Ca2MgReN4 (Pmn21) was studied in ML-r²SCAN, where its estimated band gap equals 0.11 eV.

Within ML-HSE, Sc8TaTi2O5 (P4/mmm) is found to have an estimated band gap of 0.00 eV.

Within ML-r²SCAN, Zn2GaPS2 (Cmc21) (remark: without LO-TO splitting) is found to have a highest zone-center phonon of 392 cm-1.

Within ML-r²SCAN, amorphous Ge–As–S (34 at.% Ge, 28 at.% As and 38 at.% S) (remark: a learned potential made the glass) is found to have a static dielectric constant of 13.7.